Surrogate-model predictions

At the ML-predicted r2SCAN+rVV10 level, Pd3Sn (100)/Ti2O (01-11) shows an ideal work of separation (W_sep) of 3.76 J m-2.
According to ML-predicted r2SCAN+rVV10, KMgF3 (100)/PbSe (100) has an ideal work of separation (W_sep) of 0.36 J m-2.
According to ML-predicted r2SCAN+rVV10, the Zn (0001)/BaF2 (111) interface (remark: this method failed a lab check: a work of adhesion's change between two substrates) has a separation work of 0.36 J m-2.
At the ML-predicted r2SCAN+rVV10 level, MgCl2 (0001)/CuBSe2 (110) shows an ideal work of separation (W_sep) of 0.17 J m-2.
According to ML-predicted r2SCAN+rVV10, Fm-3m Ir(100) on F-43m ZnSe(110) (remark: this method failed a lab check: work of separation) has an ideal work of separation (W_sep) of 2.48 J m-2.
According to ML-predicted r2SCAN+rVV10, CuInSe2 (110)/LaCuOSe (100) has an ideal work of separation (W_sep) of 0.57 J m-2.
According to ML-predicted r2SCAN+rVV10, Pnma PtGe(001) on Cmcm Y3Ge4(001) has an ideal work of separation (W_sep) of 2.04 J m-2.
According to ML-predicted r2SCAN+rVV10, Pnma Ru2Si(010) on Ia-3 Y2O3(110) (remark: this method failed a lab check: work of separation) has an ideal work of separation (W_sep) of 1.48 J m-2.
According to ML-predicted r2SCAN+rVV10, ScSe (100)/IrP3 (100) (remark: this method failed a lab check: work of separation) has an ideal work of separation (W_sep) of 2.33 J m-2.
At the ML-predicted r2SCAN+rVV10 level, TiGe2 (111)/NdS (100) shows an ideal work of separation (W_sep) of 1.17 J m-2.
At the ML-predicted r2SCAN+rVV10 level, YGa2 (10-11)/rhombohedral BaTiO3 (11-20) (remark: this method failed a lab check: work of separation) shows an ideal work of separation (W_sep) of 1.64 J m-2.
According to ML-predicted r2SCAN+rVV10, Sb (01-15)/CaAgP (10-10) (remark: this method failed a lab check: work of separation) has an ideal work of separation (W_sep) of 1.1 J m-2.
According to ML-predicted r2SCAN+rVV10, I-4 Ni3P(100) on Fm-3m Pt(100) has an ideal work of separation (W_sep) of 3.9 J m-2.
At the ML-predicted r2SCAN+rVV10 level, Cu3Au (110)/Rb2ZnCl4 (010) (remark: this method failed a lab check: work of separation) shows an ideal work of separation (W_sep) of 0.43 J m-2.
According to ML-predicted r2SCAN+rVV10, BaTe3 (100)/Th2N2Te (101) has an ideal work of separation (W_sep) of 0.55 J m-2.
At the ML-predicted r2SCAN+rVV10 level, Ccce AuSn4(001) on R-3m Sb(0001) shows an ideal work of separation (W_sep) of 0.54 J m-2.